Surrogate-model predictions

cubic TmMg(100)/fcc Cu(111) junction; ML-predicted r²SCAN+rVV10; work of separation: 2.93 J/m²